Estimates from a network trained on simulations for possibly hypothetical materials (not simulated directly):

crystalline Zr$_{3}$WN$_{4}$ on top of a-HfO$_{2}$, with 4.5 interfacial O atoms per nm² was studied in ML-DFT (r2SCAN) (remark: a learned potential made the glass; this method failed a lab check), where its EWF equals 4.2 eV.